Surrogate-model predictions

Cu3Au(111) on MgB2(10−11) (aluminium diboride structure) | ML-r2SCAN+rVV10 (remark: this method has passed no lab check, and failed one on pairs that react) | work of separation 2.7 J/m²
tetragonal V8N(110) on a cubic BaSnO3(100) substrate | ML-r2SCAN+rVV10 (remark: this method failed a lab check: work of separation) | work of separation 3.5 J/m²
Ba(110) on K-ended KMgF3(001) (cubic perovskite structure) | ML-r2SCAN+rVV10 (remark: this method failed a lab check: a work of adhesion's change between two substrates) | work of separation 0.3 J/m²
α-GaF3(0001) on a rhombohedral NiBr2(0001) substrate | ML-r2SCAN+rVV10 | work of separation 0.2 J/m²